C14H15F6IrO (P-1) / ML-r2SCAN+rVV10 / energy of formation: -0.4 eV/atom